Crystal; Space group; Method; Interband ε2 (1.25 eV)
cubic intermetallic HfMgIrPd; F-43m, no. 216; ML-r2SCAN; 18
orthorhombic intermetallic La3Pd2Ag3; Cmcm, no. 63; ML-r2SCAN; 25
Ta4Zn2C; Fd-3m; ML-r2SCAN; 31
monoclinic intermetallic Ce7ErCrGa2; Pm, no. 6; ML-r2SCAN; 42
trigonal InTi5Se2S6; P3m1, no. 156; ML-r2SCAN; 14
cubic Mg3Mn2Zn3Ga2Co5Ni3; F-43m, no. 216; ML-r2SCAN; 28
orthorhombic platinum oxide PtO3; Cmcm, no. 63; ML-r2SCAN; 10
tetragonal Zn8CuB6Ru3Au6; P4/mmm, no. 123; ML-r2SCAN; 29
trigonal intermetallic ZrMn2Nb10Ag7; P3m1, no. 156; ML-r2SCAN; 42
tetragonal AgSb2As; P4mm, no. 99; ML-r2SCAN; 48
Sc6V5ZnW9; Pmma; ML-r2SCAN; 36
monoclinic Zn4Sb4Sn; C2/m, no. 12; ML-r2SCAN; 23
orthorhombic barium aluminum silicide Ba2AlSi2; Ibam, no. 72; ML-r2SCAN; 9
rhombohedral intermetallic LaZnPd2Al4; R-3m, no. 166; ML-r2SCAN; 20
tetragonal lanthanum rhodium antimonide La2Rh5Sb2; P4/mmm, no. 123; ML-r2SCAN; 34
orthorhombic Y2Al4Cu10RuO21; Pmc21, no. 26; ML-r2SCAN; 2.1